{"formula": "Ir(001) on MgF2(100) (rutile structure)", "xc": "ML-r²SCAN+rVV10 with HSE06 band edges", "ΦBn [eV]": 3.6}
{"formula": "Ag(111)–BeO(11−20) interface", "xc": "ML-r²SCAN+rVV10 with HSE06 band edges", "ΦBn [eV]": 5.0}
{"formula": "Re(0001)–LiGaO2(100) interface", "xc": "ML-r²SCAN+rVV10 with HSE06 band edges", "ΦBn [eV]": 1.6}
{"formula": "CuZn(110)–Al-terminated LiAlO2(101) interface", "xc": "ML-r²SCAN+rVV10 with HSE06 band edges", "ΦBn [eV]": 3.1}
{"formula": "Cr(110)–ZnO(10−10) interface", "xc": "ML-r²SCAN+rVV10 with HSE06 band edges", "ΦBn [eV]": -0.3}
{"formula": "Tl(0001)–YF3(001) interface", "xc": "ML-r²SCAN+rVV10 with HSE06 band edges", "ΦBn [eV]": 3.8}
{"formula": "Os(0001)–Hf-terminated SrHfO3(010) interface", "xc": "ML-r²SCAN+rVV10 with HSE06 band edges", "ΦBn [eV]": 2.7}
{"formula": "Ba(110)–β-silicon nitride-type Si3N4(0001) interface", "xc": "ML-r²SCAN+rVV10 with HSE06 band edges", "ΦBn [eV]": 3.1}
{"formula": "Tl(0001) on Bi2O3(−101) (bismite structure)", "xc": "ML-r²SCAN+rVV10 with HSE06 band edges", "ΦBn [eV]": 1.3}
{"formula": "RuAl(110)–LaPO4(001) interface", "xc": "ML-r²SCAN+rVV10 with HSE06 band edges", "ΦBn [eV]": 3.2}
{"formula": "CuZn(110)–CaO(001) interface", "xc": "ML-r²SCAN+rVV10 with HSE06 band edges", "ΦBn [eV]": 2.9}
{"formula": "Nb(110)–Nb2O5(110) interface", "xc": "ML-r²SCAN+rVV10 with HSE06 band edges", "ΦBn [eV]": 0.3}
{"formula": "Cd(0001)–Hf-terminated SrHfO3(010) interface", "xc": "ML-r²SCAN+rVV10 with HSE06 band edges", "ΦBn [eV]": 2.3}
{"formula": "Ir(001) on ZnO(10−10) (wurtzite structure)", "xc": "ML-r²SCAN+rVV10 with HSE06 band edges", "ΦBn [eV]": 0.5}
{"formula": "K(110)–Al2SiO5(001) interface", "xc": "ML-r²SCAN+rVV10 with HSE06 band edges", "ΦBn [eV]": 2.0}
{"formula": "Ag(111)–LiTaO3(10−10) interface", "xc": "ML-r²SCAN+rVV10 with HSE06 band edges", "ΦBn [eV]": 1.5}